These calculated values have been blurred a little, so none is exact

{"compound": "4H-SiC", "system": "interstitial C atom paired with H at an interstitial site at nearest-neighbour distance", "method": "approximate HSE06", "Fermi-level-dependent binding energy at the conduction band's bottom [eV]": 1.13}
{"compound": "monoclinic HfO2", "space_group": "P21/c", "system": "Mg in place of one Hf atom beside substitutional La on the Hf sublattice", "method": "approximate HSE06", "remark": "the host may rearrange around La_Hf–Mg_Hf(+2); the host may rearrange around La_Hf(+1); the host may rearrange around Mg_Hf(+1)", "fixed-charge binding energy for La_Hf(+1) + Mg_Hf(+1) → La_Hf–Mg_Hf(+2) [eV]": 0.69}
{"compound": "alpha-Al2O3", "system": "N-on-O substitution paired with Ga occupying one Al site at nearest-neighbour distance", "method": "approximate HSE06", "binding energy (positive if they attract) (Ga_Al(0) + N_O(-1) → Ga_Al–N_O(-1)) [eV]": 0.28}
{"compound": "β-Ga2O3", "system": "complex of substitutional Sn on the Ga sublattice and Zn substituting for Ga", "method": "approximate HSE06", "fixed-charge binding energy for Sn_Ga(+1) + Zn_Ga(-1) → Sn_Ga–Zn_Ga(0) [eV]": 0.31}